Neural-network predictions for materials that may not exist (not calculations):

Crystal  Symmetry  System  Theory  Remark  Result
amorphous Co36B20Fe16Hf28  -  -  ML-r2SCAN  a learned potential made the glass; the modulus is about 15% above a fully relaxed glass's  Young's modulus 153 GPa
rhombohedral Y3TiO6  R-3, No. 148  at a temperature of 300 K  ML-r2SCAN+U  -  isotopically pure lattice thermal conductivity 8 W/(m K)
OsO2/c-BN(001) stack  -  -  ML-r2SCAN with HSE06 band edges  this method failed a lab check  electron barrier 4.2 eV
WScTi2Ge2C  Cm  -  ML-r2SCAN  -  plasma frequency 2.9 eV